Q: What does ML-GW (G₀W₀@HSE06) give for BiPb2TlAsF5 (P3m1, no. 156)?
A: The predicted band-gap energy is 1.86 eV.

Task: estimate the ML-r2SCAN meta-GGA result for amorphous 55Y2O3·45SiO2 (remark: a learned potential made the glass).
Answer: energy of formation -3.47 eV per atom

Task: estimate the ML-r2SCAN meta-GGA result for amorphous Si0.53Sr0.31Y0.16O0.873N0.491 (remark: a learned potential made the glass).
Answer: energy of formation -2.51 eV per atom

Task: estimate the ML-r2SCAN meta-GGA result for Al2MnN5O15 (P3221, no. 154).
Answer: enthalpy of formation -1.03 eV per atom

Task: estimate the ML-r²SCAN+rVV10 result for amorphous 52Li2O·42.5ZrO2·5.5In2O3 (remark: a learned potential made the glass).
Answer: mass per unit volume 3.99 g cm⁻³

Task: estimate the ML-r²SCAN+rVV10 with HSE06 band edges result for Nb2CS2/1L-WS2 (remark: this method failed a lab check).
Answer: Schottky barrier height for electrons 1.76 eV

Q: What does ML-HSE06 hybrid DFT give for Al_Mg in TlMg2NaSe4 (I-42m, no. 121) (remark: further charges may be stable)?
A: The donor level (+/0) above Ev is 2.12 eV.

Q: What does ML-DFT (PBEsol) give for AlPtFe2 (I4mm, no. 107)?
A: The intrinsic resistivity at 300 K is 12.0 uOhm cm.

Q: What does ML-r2SCAN meta-GGA give for In3Ni2Bi (P4/mmm, no. 123)?
A: The shear elastic modulus is 24.9 GPa.

Task: estimate the ML-r2SCAN meta-GGA result for Hf3TiSn4O12 (R-3).
Answer: shear elastic modulus 22.0 GPa

Q: What does ML-r²SCAN with HSE06 band edges give for V_Cd in CdMgSi2P4 (I-4, no. 82) (in the growth regime where the defect forms most readily) (remark: further charges may be stable)?
A: The formation energy with the Fermi level at midgap is 2.13 eV.

Task: estimate the ML-r2SCAN meta-GGA result for Ga16Ti16Hf15Ca (P-3m1, no. 164).
Answer: predicted band-gap energy 0.00 eV

Task: estimate the ML-r2SCAN meta-GGA result for USc2O6 (P321, no. 150) (temperature: 300).
Answer: Tr(κL)/3 of the isotopically pure material at 300 K (BTE, r2SCAN functional) 3.9 W/mK

Q: What does ML-r²SCAN on a learned potential's paths give for S migration by the vacancy mechanism in BeZn9Hg2S12 (I4/mmm) (charge: -2, path: the easiest)?
A: The Em is 1.28 eV.

Task: estimate the ML-r2SCAN meta-GGA result for the AlN (000-1)–TiSi interface.
Answer: interfacial energy 2.26 J m⁻²

Task: estimate the ML-r²SCAN+rVV10 result for amorphous In47Ge23Sb16Sn14 oxide (remark: a learned potential made the glass).
Answer: formation energy E_f -1.75 eV per atom

Task: estimate the ML-r²SCAN+rVV10 result for EuRbPO4 (Pnma, no. 62).
Answer: Tr(κL)/3 of the isotopically pure material at 300 K (BTE, r2SCAN functional) 1.30 W/mK

Q: What does ML-r²SCAN+rVV10 give for VB2 (10-12) (P6/mmm) on top of RbO (011) (Immm) (remark: this method failed a lab check)?
A: The ideal work of separation (W_sep) is 0.82 J m⁻².

Q: What does ML-r²SCAN+rVV10 with HSE06 band edges give for a SrCl2 (110) (Fm-3m)/La2Zr2O7 (110) (Fd-3m) stack?
A: The valence band offset Ev(film) − Ev(substrate) is -0.31 eV.

Task: estimate the ML-r2SCAN meta-GGA result for Ga and Ge on each other's sites in La3Hf4MnGa3Ge4 (P-62m) (charge: 0).
Answer: E_f (close antisite pair) 0.26 eV

Q: What does ML-r²SCAN+rVV10 with HSE06 band edges give for In on Cd's site in Cu2CdGeTe2Se2 (Fmm2) (remark: further charges may be stable)?
A: The acceptor level (0/-) above Ev is 0.75 eV.

Task: estimate the ML-r²SCAN with HSE06 band edges result for S_In in InAgS2 (P-1, no. 2) (remark: further charges may be stable).
Answer: donor level (+/0) above Ev 0.57 eV

Task: estimate the ML-r2SCAN meta-GGA result for Sr2Pt4GeAs3 (P-4m2).
Answer: shear elastic modulus 28.1 GPa

Task: estimate the ML-HSE06 + SOC result for a Ga0.5In0.5As/CdS0.625Se0.1875Te0.1875 heterostructure, pseudomorphic on InP(110) (remark: this method failed a lab check).
Answer: valence band offset Ev(first layer) − Ev(second layer) 0.70 eV